Estimates for ideal, clean interfaces

Pnnm PtO2(010) on R-3c IrF3(10-11) | ML-estimated r2SCAN+rVV10 | work of separation: 1.3 J/m²
trigonal Ta2C (01-11)/trigonal Mg3Nb6O11 (0001) interface | ML-estimated r2SCAN+rVV10 (remark: this method failed a lab check: work of separation) | work of separation: 1.3 J/m²
cubic TiNiSn (110)/tetragonal ZnCN2 (110) interface | ML-estimated r2SCAN+rVV10 | work of separation: 1.3 J/m²
hexagonal NbB2 (10-11)/orthorhombic ZrSi (111) interface | ML-estimated r2SCAN+rVV10 | work of separation: 2.9 J/m²
hexagonal Cd (10-10)/orthorhombic Sr3Sn2O7 (100) interface | ML-estimated r2SCAN+rVV10 (remark: this method failed a lab check: work of separation) | work of separation: 0.8 J/m²
orthorhombic BaPd (010)/hexagonal Co (0001) interface | ML-estimated r2SCAN+rVV10 | work of separation: 1.7 J/m²
cubic Ir (111)/cubic CaTe (100) interface | ML-estimated r2SCAN+rVV10 (remark: this method failed a lab check: work of separation) | work of separation: 1.6 J/m²
tetragonal MnIr (110)/rhombohedral RbDyO2 (10-14) interface | ML-estimated r2SCAN+rVV10 (remark: this method failed a lab check: work of separation) | work of separation: 2 J/m²